Surrogate-model predictions for known or invented materials (not simulated directly).

- Sn15TeO32 (Fmmm, #69): ML-r²SCANh formation energy per atom -1.8 eV per atom
- Ra2CdB6O12 (R-3, #148), (0001) face: an ML model of the study of adsorption in HSE06 (starting from r²SCAN's structures) E_ads of CO (HSE06) 0.0 eV